SrCa12Cd3AuF34 in P-1 by ML-DFT-r2SCAN => hole mass 29 m_e
CaMn16O32 in P1 by ML-r2SCAN+rVV10 => predicted band gap 0.5 eV
rhombohedral Cs$_{2}$Cd(SeO$_{3}$)$_{2}$ in #166 by ML-DFT-HSE06 => predicted band gap 5.3 eV
rhombohedral TlSiS$_{3}$ in #148, (0001)-oriented surface by ML-DFT-r2SCAN => ionization energy 5.9 eV
Zn3Ni2Sn3As8 in I-43m by ML-r2SCAN+rVV10 => bulk modulus 73 GPa
monoclinic Mn$_{2}$Zn$_{6}$Ag$_{5}$S$_{13}$ in #12 by ML-DFT-r2SCAN => formation energy -0.6 eV/atom
P-31m Li2ZrF6(10-10) on Fm-3m Au(111), fit 2 by ML-r2SCAN+rVV10 (remark: this method failed a lab check) => work of separation 0.4 J/m²
InGaP$_{2}$ (112) [zincblende (110)]/hexagonal CdSe (0001)A by ML-r2SCAN+rVV10 with HSE06 band edges => valence offset (film less substrate) 0.4 eV
triclinic Y$_{4}$Ge$_{3}$O$_{12}$ in #2 by ML-DFT-r2SCAN => predicted band gap 4.1 eV
NiMoAs4Ru6 in C2/m, (20-1) surface by an ML model of the study of adsorption in HSE06+D4 (starting from r2SCAN's structures) => adsorption energy of H by HSE06+D4 -0.7 eV
cubic KMgBi in #198, (111)-oriented surface by ML-DFT-r2SCAN => ionization energy 3.1 eV
crystalline W3HfC4 on amorphous ZrO2 with 7 O/nm² between them by ML-DFT-r2SCAN (remark: a learned potential made the glass; this method failed a lab check) => effective work function 4.0 eV
rhombohedral Ca$_{2}$PI in #166, (0001)-oriented surface by ML-r2SCAN+rVV10 => ionization energy 5.2 eV
glassy Al$_{29.1}$Hf$_{3.9}$B$_{3.5}$Si$_{2.3}$O$_{61.2}$ by ML-r2SCAN with HSE06's shift (remark: a learned potential made the glass; this method failed a lab check) => predicted Tauc gap 6.1 eV
glassy La$_{18}$Hf$_{15.8}$Nb$_{2.2}$O$_{64}$ by ML-r2SCAN+rVV10 (remark: a learned potential made the glass) => formation energy -3.7 eV/atom
cubic Y$_{16}$Pd$_{15}$Cd in #225, (111)-oriented surface by ML-DFT-r2SCAN => surface energy 1.2 J/m2
glassy AlCH (atomic ratio Al:C:H = 27:30:43, density 2.255 g/cm³) by ML-r2SCAN+rVV10 (remark: a learned potential made the glass) => formation energy 0.0 eV/atom
glassy Al$_{35.1}$Ta$_{3.5}$O$_{61.4}$ by ML-DFT-r2SCAN (remark: a learned potential made the glass) => formation energy -3.1 eV/atom
LiCaBO3 in Pbca, S on O's site by ML-r2SCAN with HSE06 band edges (remark: further charges may be stable) => transition level above valence band (+1/0) 1.2 eV
trigonal Sc$_{2}$S$_{3}$ (scandium(III) sulfide) in #164 by ML-DFT-HSE06 => predicted band gap 2.4 eV
interface of β-Ga$_{1.75}$Al$_{0.25}$O$_{3}$ with β-Ga$_{1.5}$In$_{0.5}$O$_{3}$, pseudomorphic on β-Al$_{0.25}$In$_{0.25}$Ga$_{1.5}$O$_{3}$(010) by an ML model of a dielectric-dependent hybrid + spin-orbit coupling (remark: this method failed a lab check) => electron barrier from the first layer into the second -0.7 eV
tetragonal Co$_{7}$NiPt$_{2}$ in #123, (001)-oriented surface by ML-DFT-r2SCAN => surface energy 2.1 J/m2
RbLaO$_{2}$ (0001)/Sr$_{3}$As$_{4}$ (110) by ML-r2SCAN+rVV10 with HSE06 band edges => valence offset (film less substrate) -0.8 eV
La2GaSn2BiS10 in C2/c, neutral S vacancy, S-rich by ML-r2SCAN+rVV10 => formation energy 1.2 eV
tetragonal Zn$_{2}$GeO$_{4}$ (zinc germanate) in #123 by ML-DFT-r2SCAN => static dielectric constant 13
trigonal V$_{4}$Zn$_{2}$Cr$_{2}$PtC$_{3}$ in #150 by ML-DFT-r2SCAN => phonon-limited resistivity at 300 K 73 μΩ cm
matlockite-structured BiOCl (001)–Al$_{3}$Sc (111) interface by ML-r2SCAN+rVV10 with HSE06 band edges => electron barrier -0.1 eV
orthorhombic Lu(TeO$_{3}$)F in #62 by ML-DFT-HSE06 => electronic permittivity 3.1
glassy GeSbSe (atomic ratio Ge:Sb:Se = 50:23:27) by ML-r2SCAN+rVV10 (remark: a learned potential made the glass) => density 5.3 g/cm³
monoclinic Sr$_{5}$Ag$_{2}$ in #15 by ML-DFT-r2SCAN => bulk modulus 18 GPa
Sr3InP3 in Cmce, interstitial P by ML-r2SCAN+rVV10 with HSE06 band edges (remark: further charges may be stable) => transition level above valence band (0/-1) 1.0 eV
film of Al (100) on Mg (0001) by ML-r2SCAN+rVV10 (remark: this method failed a lab check) => work of separation 1.5 J/m²